Machine-learning estimates, not calculations

rhombohedral RbLaO2(10-14) with a rhombohedral Bi2GeTe4(0001) overlayer / estimated r2SCAN+rVV10 / work of separation 0.39 J/m²
Al3Sc(111)/Ti2N(110) / estimated r2SCAN+rVV10 (remark: this method has passed no lab check, and failed one on pairs that react) / work of separation 2.96 J/m²
monoclinic HfTe3(001) with a tetragonal Ni2B(101) overlayer / estimated r2SCAN+rVV10 / work of separation 1.48 J/m²
hexagonal Be(10-11) with an orthorhombic Cu2GeTe3(010) overlayer / estimated r2SCAN+rVV10 / work of separation 1.17 J/m²
tetragonal NbP(001) with a tetragonal MoSi2(110) overlayer / estimated r2SCAN+rVV10 / work of separation 4.57 J/m²
cubic AlSb(111)A with a rhombohedral RbNdSe2(0001) overlayer / estimated r2SCAN+rVV10 / work of separation 0.37 J/m²
rhombohedral HgIn(01-12) with a hexagonal Ti2AlC(0001) overlayer / estimated r2SCAN+rVV10 / work of separation 3.12 J/m²
tetragonal CuGaS2(110) with a tetragonal HfH2(101) overlayer / estimated r2SCAN+rVV10 (remark: this method failed a lab check: work of separation) / work of separation 1.54 J/m²
orthorhombic MgB4(100) with a cubic Ni3Ge(111) overlayer / estimated r2SCAN+rVV10 (remark: this method failed a lab check: work of separation) / work of separation 2.33 J/m²
orthorhombic HfSi(210) with a rhombohedral Bi(01-12) overlayer / estimated r2SCAN+rVV10 / work of separation 1.28 J/m²
cubic BeSe(110) with a tetragonal TiAl(110) overlayer / estimated r2SCAN+rVV10 (remark: this method failed a lab check: work of separation) / work of separation 0.93 J/m²
Fd-3m Bi2Ru2O7(111) on Pm-3m TbMg(100) / estimated r2SCAN+rVV10 / work of separation 4.93 J/m²
orthorhombic InVO4(011) with a cubic Ta(110) overlayer / estimated r2SCAN+rVV10 (remark: this method failed a lab check: work of separation) / work of separation 2.87 J/m²
orthorhombic Ti2Se(110) with a tetragonal Nb3B2(100) overlayer / estimated r2SCAN+rVV10 / work of separation 4.32 J/m²
Ce(111)/KBr(110) / estimated r2SCAN+rVV10 (remark: this method failed a lab check: a work of adhesion's change between two substrates) / work of separation 0.49 J/m²
cubic ThN(111) with a cubic Pt(100) overlayer / estimated r2SCAN+rVV10 / work of separation 5.72 J/m²
rhombohedral SrCN2(11-20) with a tetragonal TaAs(103) overlayer / estimated r2SCAN+rVV10 (remark: this method failed a lab check: work of separation) / work of separation 0.68 J/m²
Fm-3m Al(111) on Pnma LaGaO3(110) / estimated r2SCAN+rVV10 (remark: this method failed a lab check: work of separation) / work of separation 1.49 J/m²
Ru(0001)/AlPO4(10−12) / estimated r2SCAN+rVV10 (remark: this method failed a lab check: a work of adhesion's change between two substrates) / work of separation 1.05 J/m²
orthorhombic AuSn4(010) with a tetragonal Zr2Si(001) overlayer / estimated r2SCAN+rVV10 / work of separation 3.02 J/m²
cubic RuAl(100) with a hexagonal Tm(10-10) overlayer / estimated r2SCAN+rVV10 / work of separation 4.93 J/m²
Fm-3m HfN(100) on Pm-3m TbHg(110) / estimated r2SCAN+rVV10 / work of separation 2.13 J/m²
C2/m Nb2Se(100) on P-3m1 Sm2O2S(0001) / estimated r2SCAN+rVV10 (remark: this method failed a lab check: work of separation) / work of separation 1.52 J/m²
tetragonal Ba2HfS4(110) with a cubic BN(110) overlayer / estimated r2SCAN+rVV10 / work of separation 0.51 J/m²